## tetragonal CdZnTe2(100) [zincblende (110)] grown on scheelite-type CaZnF4(001)
ML-r2SCAN+rVV10 with HSE06 band edges results
conduction offset (film less substrate): -1.3 eV

## monoclinic V2Ta2CuCsO12 (space group Pc)
ML-r²SCAN results
volume: 15 Å³/atom